Estimates, from a fitted model

Columns: ML-estimated Young's modulus [GPa]; ML-estimated total thermal conductivity [W/(m K)]
V0.95Al0.05: 112 18.6
Mn6KSb3O26: 43.3 2.86
Mn2.89Li0.08Fe0.3Ge: 150 5.2
HfMgSb2Ru2: 162 5.2
GaGd2: 74 6.0
CTa0.1056Ti0.65V0.24Zr0.0044: 469 20.3
VHoSmLiO6: 128 2.32
WTm3Se6Cl3: 48.3 1.13
Yb0.4Nd0.6: 31.7 9.0
HS2.85Se0.15: 15.3 1.43
AlFe2Nb: 340 19.9
ZnLiAsO4: 74 4.11
YAgGe: 138 2.44
Nb0.09Ta0.91Se2: 68 5.3
In4Zn3: 52 58
CoLiPS4: 42.7 2.15
CrSe3: 60 2.48
BaH6C2O6: 28.6 1.40
Co16Mn6Si7: 256 23.6
Pd3N: 143 16.3
Co2IrB4: 315 19.5
TlH2SO3: 20.5 0.73
P212121 Ag2Se0.94S0.06: 35.3 0.288
YGaNi3: 156 17.2